Machine-learning estimates (not calculations)

## Pm-3m VRh3(100) on P21/c GeS2(001)
ML-r²SCAN+rVV10 with HSE06 band edges results
remark: this method failed a lab check
electron barrier: 1.70 eV

## rhombohedral ZnPdF$_6$ (01$\bar{1}$2) covered by hexagonal Sr (0001)
ML-r²SCAN+rVV10 with HSE06 band edges results
remark: this method failed a lab check
electron barrier: 0.69 eV

## trigonal SrMg$_2$As$_2$ (0001) covered by cubic ZrN (100), fit 2
ML-r²SCAN+rVV10 with HSE06 band edges results
remark: this method failed a lab check
electron barrier: 0.26 eV

## P63/mmc TaS2(0001) on P-3m1 Pr2O2Se(0001)
ML-r²SCAN+rVV10 with HSE06 band edges results
remark: this method failed a lab check; 4f levels left out
electron barrier: 2.97 eV

## hexagonal BeO (11$\bar{2}$0) covered by hexagonal C (0001)
ML-r²SCAN+rVV10 with HSE06 band edges results
remark: this method failed a lab check
electron barrier: 4.96 eV

## antifluorite Na$_2$O (110) covered by orthorhombic PtGe$_2$ (010)
ML-r²SCAN+rVV10 with HSE06 band edges results
remark: this method failed a lab check
electron barrier: 0.53 eV

## monoclinic Y$_2$Si$_2$O$_7$ (110) covered by hexagonal Ti (0001)
ML-r²SCAN+rVV10 with HSE06 band edges results
remark: this method failed a lab check
electron barrier: 1.28 eV

## monoclinic SrGa$_4$O$_7$ (001) covered by δ-Ni$_2$Si (101)
ML-r²SCAN+rVV10 with HSE06 band edges results
remark: this method failed a lab check
electron barrier: 1.11 eV